Properties predicted by machine learning for possibly hypothetical materials:

Calculations on a Ni(i) center in cadmium antimonide (CdSb2) (space group I4122) with an ML model of the study of a defect (r2SCAN+rVV10, against HSE06's band edges) (remark: further charges may be stable) yield a defect formation energy E_f (E_F at midgap, most favorable chemical potentials) of 0.9 eV. Calculations on a neutral Va(N) center in B2 Cu6 Gd3 Ge4 N9 Sm6 (space group I4/mmm) (N-rich chemical potentials) with ML-r²SCAN yield an E_form of 2.8 eV.